# Output of a DFT surrogate for possibly hypothetical materials (not first-principles results)

formula & space group & case & functional & remark & result \\
\hline
Zn0.1875Cd0.8125Se/In0.9375Al0.0625As0.4375P0.5625 on InP(001) & - & - & ML-HSE06 with spin–orbit coupling & this method failed a lab check & VBO (first layer relative to the second layer) -0.5 eV \\
cubic Co$_2$PdSe$_4$ & Fd-3m, no. 227 & - & ML-PBEsol & - & electrical resistivity at 300 K 58 μΩ cm \\
triclinic CsInSb$_3$As & P1, no. 1 & - & ML-r²SCAN+rVV10 & - & formation energy from the elements -0.3 eV per atom \\
interface of CdSe$_{0.1875}$S$_{0.8125}$ with Mg$_{0.9375}$Zn$_{0.0625}$Se, pseudomorphic on GaAs$_{0.125}$Sb$_{0.875}$(001) & - & - & ML-HSE06 with spin–orbit coupling & this method failed a lab check & CBO (second layer relative to the first layer) 1.1 eV \\
orthorhombic Ti$_2$NiRu$_3$Ir$_2$B$_2$ & Pbam, no. 55 & - & ML-r2SCAN & - & bulk modulus K 286 GPa \\
amorphous Si0.8Sr0.2O1.31N0.33 on Ge & - & - & ML-r²SCAN with hybrid band edges & a learned potential made the glass; this method failed a lab check & electron injection barrier 3.4 eV \\
Hg0.4375Cd0.5625S/In0.8125Ga0.1875As0.4375P0.5625 on InP(001) & - & - & ML-HSE06 with spin–orbit coupling & this method failed a lab check & VBO (first layer relative to the second layer) -0.7 eV \\
VO2 & P42/mnm & (110) surface & an ML model of the study of adsorption in HSE06 (starting from r²SCAN's structures) & - & adsorption energy E$_{ads}$ of CO calculated with the HSE06 hybrid functional -0.1 eV \\
monoclinic CaAgRh & C2/m, no. 12 & - & ML-r²SCAN+rVV10 & - & shear modulus 32 GPa \\
trigonal Ta$_2$CI$_2$ & P-3m1, no. 164 & (0001) surface plane & ML-r²SCAN+D4 & - & work function 3.6 eV \\
Pd$_3$W/a-Al$_2$O$_3$ interface & - & - & ML-r2SCAN & a learned potential made the glass; this method failed a lab check & Φ$_m$,eff 4.7 eV \\
trigonal SrTc$_2$O$_6$ & P-31m, no. 162 & neutral missing oxygen atom, O-rich & ML-r2SCAN & - & defect formation energy 3.3 eV \\
Sr5V3O12Cl & P63/m & Sr vacancy & ML-r²SCAN with HSE06 band edges & further charges may be stable & (0/-) charge transition level above the VBM 1.3 eV \\
monoclinic CaTeF$_6$ & C2/m, no. 12 & - & ML-r2SCAN & - & hole mass 2.0 m₀ \\
hexagonal iron & P6$_3$/mmc, no. 194 & (10-12) surface plane & ML-r2SCAN & - & work function 4.2 eV \\
KNbO3/CaZr0.5Sn0.5O3 on PbSnO3(001) & - & - & an ML model of a dielectric-dependent hybrid with spin–orbit coupling & this method failed a lab check & CBO (second layer relative to the first layer) 2.9 eV \\
orthorhombic Cu$_2$ZnSiS$_4$(010) covered by orthorhombic Zn$_2$SnO$_4$(101) [spinel (111)] & - & - & ML-r²SCAN+rVV10 with HSE06 band edges & - & VBO (film relative to the substrate) -1.0 eV \\
monoclinic K$_2$In$_2$Te$_3$S & C2, no. 5 & substitutional nitrogen on the sulfur site & ML-r²SCAN+rVV10 with HSE06 band edges & further charges may be stable & (0/-) charge transition level above the VBM 0.9 eV \\
monoclinic Nd$_6$GaAuO$_{12}$ & P2$_1$, no. 4 & - & ML-HSE06 & 4f levels left out & estimated band-gap energy 3.5 eV \\
monolayer WSi2N4 on Fe(100) & - & - & ML-r²SCAN+rVV10 with HSE06 band edges & this method failed a lab check & E$_c$ − E$_F$ at the interface 0.2 eV \\
orthorhombic PrTeF & Pmmn, no. 59 & - & ML-HSE06+D3 & - & formation energy from the elements -2.9 eV per atom \\
amorphous As20Ge27Se14Te39 & - & - & ML-r²SCAN+rVV10 & a learned potential made the glass & formation energy per atom (E$_{form}$) 0.0 eV per atom \\
rhombohedral Ca$_2$AuAl & R3m, no. 160 & - & ML-r²SCAN+rVV10 & - & ω$_p$ 4.3 eV \\
triclinic La$_3$Th$_2$Cu$_3$Si$_2$Au$_4$ & P1, no. 1 & (001) surface plane & ML-r2SCAN & - & surface formation energy 1.1 J m-2 \\